At the ML-r²SCAN level, Mg$_4$Pd$_3$Pt in R$\bar{3}$m shows a predicted VBM–CBM gap of 0.00 eV. At the ML-r²SCAN level, amorphous (SrO)$_{0.57}$(SiO$_2$)$_{0.355}$(Al$_2$O$_3$)$_{0.075}$ (remark: a learned potential made the glass) shows a ΔE$_{form}$ of -3.19 eV per atom. At the ML-r2SCAN+rVV10 with HSE06 band edges level, Ru(0001) on Ga2O3(11−20) (corundum structure) shows an n-type SBH of 1.08 eV. At the ML-r²SCAN level, the neutral $\mathrm{V_{Ti}}$ defect in MnTi$_3$Se$_6$ in P6$_3$/mcm (Ti-rich) shows an E$_{form}$ of 3.58 eV.